Estimated by a model fitted to DFT

With estimated r2SCAN+rVV10, we obtain for tetragonal SrNb4O6(001) with a cubic HoTl(100) overlayer a work of separation of 2.49 J/m².

With estimated r2SCAN+rVV10, we obtain for Pm-3m CoAl(100) on I-42m Cu2CdSnTe4(001) (remark: this method failed a lab check: work of separation) a work of separation of 3.03 J/m².